compound & symmetry & functional & result \\
\hline
SiO$_{2}$(001) (I$\bar{4}$2d) covered by cubic PbTe(111) & - & ML-r2SCAN+rVV10 & dipole potential step across the interface -3.0 eV \\
KCdSb & P4/nmm, No. 129 & ML-r2SCAN+rVV10 & cohesive energy 2.2 eV/atom \\